Machine-learning estimates, not calculations

Q: What does surrogate r²SCAN+rVV10 give for lithium hydroxide (001) [P4/nmm] with a holmium arsenide (100) [Fm3̄m] overlayer (remark: this method failed a lab check: work of separation)?
A: The interface separation energy is 0.47 J/m².

Q: What does surrogate r²SCAN+rVV10 give for R-3c LaAlO3(11-20) on Fd-3m Bi2Sn2O7(110)?
A: The interface separation energy is 1.06 J/m².

Q: What does surrogate r²SCAN+rVV10 give for zinc aluminum selenide (100) [I4̄] with a SrGa₄(101) [I4/mmm] overlayer (remark: this method failed a lab check: work of separation)?
A: The interface separation energy is 0.68 J/m².

Task: estimate the surrogate r²SCAN+rVV10 result for Fm-3m HoN(100) on P42/mnm SnO2(100).
Answer: interface separation energy 1.06 J/m²